{"formula": "ZnCdLi2GeO5", "sg": "P2_1", "case": "O self-interstitial (O_i)", "xc": "ML-r²SCAN with HSE06 band edges", "remark": "further charges may be stable", "charge-state transition level (0/-1) referenced to the VBM [eV]": 2.6}
{"formula": "NaI", "sg": "Fm-3m", "case": "La-on-Na substitution (LaNa)", "xc": "ML-hybrid DFT (HSE06)", "remark": "further charges may be stable", "charge-state transition level (0/-1) referenced to the VBM [eV]": 4.8}
{"formula": "CrGaSe2", "sg": "I-42d", "case": "Cr-on-Se antisite (CrSe)", "xc": "ML-hybrid DFT (HSE06)", "remark": "further charges may be stable", "charge-state transition level (0/-1) referenced to the VBM [eV]": 0.8}
{"formula": "SrBa5O6", "sg": "C2/m", "case": "Li-on-Sr substitution (LiSr)", "xc": "ML-hybrid DFT (HSE06)", "remark": "further charges may be stable", "charge-state transition level (0/-1) referenced to the VBM [eV]": 0.3}
{"formula": "GaCdPSe", "sg": "R3m", "case": "P-on-Se antisite (PSe)", "xc": "ML-r²SCAN+rVV10 with HSE06 band edges", "remark": "further charges may be stable", "charge-state transition level (0/-1) referenced to the VBM [eV]": 0.4}
{"formula": "BN", "sg": "P6_3/mmc", "case": "Si-on-N substitution (SiN)", "xc": "ML-DD-RSH-CAM", "remark": "further charges may be stable", "charge-state transition level (0/-1) referenced to the VBM [eV]": 3.8}
{"formula": "In3AgP2Se2", "sg": "P-4m2", "case": "Si-on-P substitution (SiP)", "xc": "ML-hybrid DFT (HSE06)", "remark": "further charges may be stable", "charge-state transition level (0/-1) referenced to the VBM [eV]": 0.2}
{"formula": "SiPSe", "sg": "P2_1", "case": "P-on-Si antisite (PSi)", "xc": "ML-hybrid DFT (HSE06)", "remark": "further charges may be stable", "charge-state transition level (0/-1) referenced to the VBM [eV]": 1.7}
{"formula": "GaZn2AgSe4", "sg": "I-42m", "case": "Sn-on-Ga substitution (SnGa)", "xc": "ML-hybrid DFT (HSE06)", "remark": "further charges may be stable", "charge-state transition level (0/-1) referenced to the VBM [eV]": 1.8}
{"formula": "GeSiAs2", "sg": "Pm", "case": "As-on-Si antisite (AsSi)", "xc": "ML-r²SCAN with HSE06 band edges", "remark": "further charges may be stable", "charge-state transition level (0/-1) referenced to the VBM [eV]": 0.9}
{"formula": "C9H14O3", "sg": "Pmm2", "case": "B on C's site", "xc": "ML-DD-RSH-CAM", "remark": "further charges may be stable", "charge-state transition level (0/-1) referenced to the VBM [eV]": 4.9}
{"formula": "RbSb2", "sg": "C2/m", "case": "Se on Sb's site", "xc": "ML-r²SCAN+rVV10 with HSE06 band edges", "remark": "further charges may be stable", "charge-state transition level (0/-1) referenced to the VBM [eV]": 0.3}
{"formula": "C5H7Br3N2", "sg": "P2_1/c", "case": "Br vacancy (VBr)", "xc": "ML-hybrid DFT (HSE06)", "remark": "further charges may be stable", "charge-state transition level (0/-1) referenced to the VBM [eV]": 3.1}
{"formula": "Sr3Ga3NbSi2O14", "sg": "P321", "case": "W on Nb's site", "xc": "ML-r²SCAN with HSE06 band edges", "remark": "further charges may be stable", "charge-state transition level (0/-1) referenced to the VBM [eV]": 4.8}
{"formula": "Ca3Ge2O8", "sg": "R-3m", "case": "F-on-O substitution (FO)", "xc": "ML-hybrid DFT (HSE06)", "remark": "further charges may be stable", "charge-state transition level (0/-1) referenced to the VBM [eV]": 2.7}
{"formula": "Au2O(SeO3)2", "sg": "Pba2", "case": "Hg on Au's site", "xc": "ML-r²SCAN+rVV10 with HSE06 band edges", "remark": "further charges may be stable", "charge-state transition level (0/-1) referenced to the VBM [eV]": 1.5}
{"formula": "SmLa3O6", "sg": "Ia-3", "case": "Eu-on-La substitution (EuLa)", "xc": "ML-r²SCAN with HSE06 band edges", "remark": "further charges may be stable; 4f levels left out", "charge-state transition level (0/-1) referenced to the VBM [eV]": 3.3}
{"formula": "AuRbSe", "sg": "Cmcm", "case": "N-on-Se substitution (NSe)", "xc": "ML-hybrid DFT (HSE06)", "remark": "further charges may be stable", "charge-state transition level (0/-1) referenced to the VBM [eV]": 1.8}
{"formula": "HgMgSi2P4", "sg": "I-4", "case": "Li-on-Mg substitution (LiMg)", "xc": "ML-r²SCAN with HSE06 band edges", "remark": "further charges may be stable", "charge-state transition level (0/-1) referenced to the VBM [eV]": 0.1}
{"formula": "ErNaO2", "sg": "C2/c", "case": "Zr-on-Er substitution (ZrEr)", "xc": "ML-DD-RSH-CAM", "remark": "further charges may be stable; 4f levels left out", "charge-state transition level (0/-1) referenced to the VBM [eV]": 7.2}
{"formula": "WCu2O4", "sg": "P-1", "case": "Zn-on-Cu substitution (ZnCu)", "xc": "ML-r²SCAN with HSE06 band edges", "remark": "further charges may be stable", "charge-state transition level (0/-1) referenced to the VBM [eV]": 2.2}
{"formula": "InZnSbSe", "sg": "R3m", "case": "Sb vacancy (VSb)", "xc": "ML-DD-RSH-CAM", "remark": "further charges may be stable", "charge-state transition level (0/-1) referenced to the VBM [eV]": 0.4}
{"formula": "YSi3N5", "sg": "P2_12_12_1", "case": "Ni-on-Y substitution (NiY)", "xc": "ML-hybrid DFT (HSE06)", "remark": "further charges may be stable", "charge-state transition level (0/-1) referenced to the VBM [eV]": 1.0}
{"formula": "Zr2N2Po", "sg": "P4_2/nmc", "case": "Li-on-Po substitution (LiPo)", "xc": "ML-r²SCAN with HSE06 band edges", "remark": "further charges may be stable", "charge-state transition level (0/-1) referenced to the VBM [eV]": 0.8}
{"formula": "AlGaSb2", "sg": "I-42d", "case": "Mg-on-Ga substitution (MgGa)", "xc": "ML-hybrid DFT (HSE06)", "remark": "further charges may be stable", "charge-state transition level (0/-1) referenced to the VBM [eV]": 0.0}
{"formula": "BaO2", "sg": "I4/mmm", "case": "Cl-on-O substitution (ClO)", "xc": "ML-DD-RSH-CAM", "remark": "further charges may be stable", "charge-state transition level (0/-1) referenced to the VBM [eV]": 3.2}
{"formula": "Ti3ZrPb4O12", "sg": "I4mm", "case": "vanadium-on-Zr substitution", "xc": "ML-hybrid DFT (HSE06)", "remark": "further charges may be stable", "charge-state transition level (0/-1) referenced to the VBM [eV]": 1.9}
{"formula": "Al2Sr3P4", "sg": "C2/c", "case": "P vacancy (VP)", "xc": "ML-hybrid DFT (HSE06)", "remark": "further charges may be stable", "charge-state transition level (0/-1) referenced to the VBM [eV]": 1.8}
{"formula": "Cd2TeS", "sg": "I-42d", "case": "Li on Cd's site", "xc": "ML-hybrid DFT (HSE06)", "remark": "further charges may be stable", "charge-state transition level (0/-1) referenced to the VBM [eV]": 0.1}
{"formula": "GeSi", "sg": "F-43m", "case": "Ga-on-Ge substitution (GaGe)", "xc": "ML-r²SCAN with HSE06 band edges", "remark": "further charges may be stable", "charge-state transition level (0/-1) referenced to the VBM [eV]": 0.0}
{"formula": "ScY3O6", "sg": "Cmc2_1", "case": "Au-on-O substitution (AuO)", "xc": "ML-hybrid DFT (HSE06)", "remark": "further charges may be stable", "charge-state transition level (0/-1) referenced to the VBM [eV]": 3.3}
{"formula": "InP", "sg": "F-43m", "case": "P-on-In antisite (PIn)", "xc": "ML-r²SCAN with HSE06 band edges", "remark": "further charges may be stable", "charge-state transition level (0/-1) referenced to the VBM [eV]": 1.6}